Rough figures, taken from calculations and perturbed at random.

Property: relative energy (As site in bulk-like Al0.25Ga0.75As vs. main interface site); system: the N-on-As substitutional defect at the interface of Al0.25Ga0.75As on (001)-oriented GaAs (1.56 x 10^14 cm^-2); approximate r²SCAN value: -0.06 eV.
Approximate r²SCAN | a B_Si-C_Si pair in beta-trisilicon tetranitride (remark: some electrons of B_Si–C_Si(-4) may be the host's own; B_Si–C_Si(-4) may not be converged) | pair binding energy (isolated defects minus complex) for B_Si^1- + C_Si^3- → (B_Si-C_Si)^4- | -0.68 eV
The predicted migration barrier in all three dimensions for Co hopping between interstitial positions in zinc blende ZnS (charge state +1, unpaired electrons: 2), using approximate r²SCAN, is 0.35 eV.
Based on approximate r²SCAN, the migration barrier in all three dimensions for vacancy-mediated vanadium diffusion on the Zr sublattice in rock salt zirconium mononitride (remark: The lowest form has the vacancy as far from the guest as the definition allows, so they may repel, and be kept together only by the definition) is estimated at 3.9 eV.
For the pair binding energy (isolated defects minus complex) for EF at the VBM of a F_O-Mg_Al pair in alpha-aluminium oxide (No. 167), approximate HSE yields 0.14 eV.
With exchange and correlation described by approximate r²SCAN, the ΔE relative to the closest pair (lowest found, q = -1, d = 5.08 Å) for an O_S-Ta_Mo pair in molybdenite (molybdenum(IV) sulfide) (No. 194) is about 0.3 eV.
The value we adopt for the approximate PBE0 E(1+/0) - E_VBM of a Cl_O-V_O pair in baddeleyite (zirconium oxide) is 5.09 eV.
For an Al_Hf-Cu_i pair in monoclinic hafnium dioxide (No. 14), the approximate HSE pair binding energy (isolated defects minus complex) for neutral defects is 5.37 eV.
The pair binding energy (isolated defects minus complex) for neutral defects obtained with approximate HSE for an As_Si-F_O pair in α-quartz silicon dioxide (No. 154) (remark: the host may rearrange around F_O(0)) is about 4.7 eV.
This section concerns Co hopping between interstitial positions in β-gallia (charge state +1, unpaired electrons: 2), whose migration barrier ΔEm in all three dimensions (upper limit) in approximate r²SCAN is about 1.21 eV.
Approximate r2SCAN+rVV10 predicts the interfacial work of separation for a film of AlB2-type YSi2(10-11) on ZrSi2(010) to be 2.8 J m-2.
[approximate r2SCAN+rVV10 with HSE06 band edges] The VBO (K2S − AlInAs2) for a K2S(110)/AlInAs2(100) [zincblende (110)] stack is -2.4 eV.
If approximate HSE is used for a Sb_Si-V_Si pair in zinc blende Si0.5Ge0.5 (ordered alloy) (remark: Sb_Si–v_Si(+1) can rearrange into a lower defect; Sb_Si–v_Si(0) can rearrange into a lower defect; Sb_Si–v_Si can rearrange into a lower defect), the resulting E_CBM - E(1+/0) is 0.80 eV.
What does approximate PBE0 give for the pair binding energy (isolated defects minus complex) for N_O^1- + Li_i^1+ → (N_O-Li_i)^0 of a N_O-Li_i pair in monoclinic hafnium dioxide (No. 14)? 0.64 eV.
For reference, the approximate r2SCAN+rVV10 unrelaxed work of adhesion for PbI2 monolayer on an Y(0001) electrode (remark: the sheet didn't stay whole) is about 3.3 J m-2.
The approximate HSE value of the E(2+/1+) - E_VBM for a C_O-Cu_i pair in α-quartz silicon dioxide (No. 154) is 0.77 eV.
Using approximate r²SCAN, we find that the migration energy along [0 0 1] for Zn hopping between interstitial positions in zircon-type hafnium orthosilicate (charge state +2) is about 0.09 eV.
